| Crystal | Space group | System | Method | Valence band maximum below the vacuum level [eV] |
|---|---|---|---|---|
| Ti₂LaNaO₆(02-21) slab | No. 146 | from the bulk band edges | ML-HSE06 | 7.22 |